Surrogate-model predictions

When a complex of arsenic in place of one gallium atom and a Fe_Ga substitution in beta-Ga2O3 (C2/m) is calculated with estimated HSE06 (remark: shallow levels aren't counted), the ε(0/-1) above the valence band maximum is 3.74 eV.

We ran ML-estimated HSE06 on N occupying one O site next to the Ni interstitial in rutile SnO2 (P42/mnm) (remark: shallow levels aren't counted) and found that its +1/0 thermodynamic level (from VBM) is 2.55 eV.

We ran ML-estimated HSE06 on a Cd_Ga substitution paired with substitutional N on the Ga sublattice in alpha-GaN (remark: shallow levels aren't counted) and found that its thermodynamic 0/-1 level above the valence band is 2.27 eV.

We ran ML-estimated HSE06 on Na on Mo's site next to Sr on Mo's site in 2H-MoS2 (P63/mmc) and found that its binding energy (attraction positive) for Na_Mo(-1) + Sr_Mo(0) + h⁺ → Na_Mo–Sr_Mo(0) is 2.12 eV.

When a vacant Hf site adjacent to Sr at a site normally held by Hf in HfZrO4 (Pc) (an ordered alloy) is calculated with ML-HSE06 (remark: shallow levels aren't counted), the transition level for 0/-2 relative to the VBM is 1.5 eV.

We ran estimated r2SCAN on the interstitial Cr atom, q = +1 in AlN (P63mc) (wurtzite) and found that its migration barrier is 2.13 eV.

When the C_O-Cd_Si pair in α-quartz SiO2 is calculated with ML-predicted HSE06, the charge-neutral pair binding energy is 5.35 eV.

When the first-neighbour pair formed by the Fe_i defect and one Sb atom in place of a host Si atom in diamond cubic Si is calculated with ML-predicted HSE06, the binding energy, neutral complex from neutral partners is 0 eV.

When Cr migration by the interstitial mechanism in SiC (F-43m) (3C, charge +3) is calculated with ML-predicted HSE06, the migration enthalpy is 3.42 eV.

We ran ML-estimated HSE06 on S on O's site next to a vacancy of O in bixbyite In2O3 (remark: shallow levels aren't counted) and found that its transition level for +4/+2 relative to the VBM is 0.95 eV.

When a complex of a Be atom at an interstitial site and interstitial Na in diamond is calculated with estimated HSE06, the binding energy (positive if they attract) (Be_i(0) + Na_i(+1) → Be_i–Na_i(+1)) is 0.68 eV.

When the V_Hf-V_Hf pair in monoclinic HfO2 is calculated with ML-estimated HSE06, the binding energy (positive if they attract) (v_Hf(-1) + v_Hf(-1) → v_Hf–v_Hf(-2)) is 1.62 eV.